None of the values below was calculated or measured; each is a machine-learned estimate of what the named method would yield. Some random noise has been added.

Method: ML-estimated r2SCAN+rVV10; property: relaxed work of separation (cost per unit area of detaching the film, with the impurity on the more favourable face); structure: nickel monoaluminide (110) on nickel monosilicide (111) with an amount of Cl equivalent to 0.44 ML between them (remark: this method has passed no lab check, and failed one on pairs that react); value: 0.5 J/m².
The ML-estimated hybrid DFT (HSE06) prediction for the total binding energy (fully separated minus clustered, neutral charge states throughout) of the Al3GaV cluster in diamond cubic elemental silicon is 4.8 eV.
The predicted relaxed film-substrate work of separation for the ruthenium(0001)/yttrium orthosilicate (1̄11) interface after the addition of H impurities at 6.6e14 cm⁻² (remark: this method failed a lab check: a work of adhesion's change between two substrates), using ML-estimated r2SCAN+rVV10, is 1.2 J/m².
The binding energy (positive if they attract) (between neutral defects) for a pair made of sodium substituting for nitrogen and lanthanum substituting for nitrogen in Si2N2O (disilicon dinitride oxide) (Cmc21), according to ML-estimated hybrid DFT (HSE06), is 0.5 eV.
At the ML-estimated hybrid DFT (HSE06) level, the binding energy (positive if they attract) (between neutral defects) for a defect pair of Sc incorporated on the Ge sublattice and a N interstitial defect in zinc-blende SiGe (alloy with ordered site occupancy) is about 2.52 eV.
Applied to silver(111) bonded to rutile-type germanium dioxide (101) with C impurities at 9.7e14 cm⁻² in between (remark: this method failed a lab check: a work of adhesion's change between two substrates), ML-estimated r2SCAN+rVV10 gives the relaxed separation work as about 0.9 J/m².
For the complex formed by H on the O site and the Ag interstitial (H(O)–Ag(i)) in rock-salt magnesium oxide, the binding energy (positive if they attract) (between neutral defects) at the ML-estimated hybrid DFT (HSE06) level of theory is 5.0 eV.
The ML-estimated hybrid DFT (HSE06) functional places the association energy (neutral defects, energy released on pairing) for C on Ti's site next to Si on O's site in anatase TiO2 (I41/amd) at 1.9 eV.
For the binding energy (positive if they attract) (between neutral defects) of Br on O's site next to Ti on In's site in bixbyite In2O3 (Ia-3), ML-estimated hybrid DFT (HSE06) yields 0.2 eV.
Within the ML-estimated DFT (r2SCAN) approximation, the dopant segregation energy (positive if the dopant prefers the semiconductor interior to every interface site) for one Al atom in an interstitial position at the Pt₅Ga₃/silicon(001) interface (remark: an idealized interface) takes the value -2.7 eV.
Evaluating the segregation energy (dopant energy at the best interface site minus that inside the semiconductor) for ScNi₂Ga (relaxed from COD 1523490) on silicon(111) with a single Se atom replacing Si at the interface (remark: an idealized interface) with ML-estimated DFT (r2SCAN) gives -2.47 eV.
